Surrogate-model predictions

## hexagonal Ti2AlC(0001)/cubic Fe3O4(111) interface
ML-estimated r2SCAN+rVV10 results
ideal work of separation (W_sep): 4.3 J/m^2

## orthorhombic SrCaGe(100)/trigonal BaMg2Sb2(10-11) interface
ML-estimated r2SCAN+rVV10 results
ideal work of separation (W_sep): 0.9 J/m^2